Estimates for ideal, clean interfaces

platinum diselenide (0001)/SrPd2(111) interface
functional: surrogate r²SCAN+rVV10
ideal work of separation: 1.4 J/m²

SrNbO3(010)/SmSF(001) interface
functional: surrogate r²SCAN+rVV10
remark: this method failed a lab check: work of separation
ideal work of separation: 1.9 J/m²

indium(110)/Cr3C(001) interface
functional: surrogate r²SCAN+rVV10
ideal work of separation: 3.1 J/m²

niobium(110)/magnesium bismuthate (100) interface
functional: surrogate r²SCAN+rVV10
remark: this method failed a lab check: work of separation
ideal work of separation: 6.1 J/m²

CaGeN2(110)/molybdenum trioxide (100) interface
functional: surrogate r²SCAN+rVV10
ideal work of separation: 0.8 J/m²

Nb6C5(11-1)/potassium uranate (001) interface
functional: surrogate r²SCAN+rVV10
remark: this method failed a lab check: work of separation
ideal work of separation: 1.4 J/m²

dimolybdenum nitride (101)/TmIn3(110) interface
functional: surrogate r²SCAN+rVV10
ideal work of separation: 3.4 J/m²

tin(100)/Sc5Ge3(10-10) interface
functional: surrogate r²SCAN+rVV10
ideal work of separation: 2.1 J/m²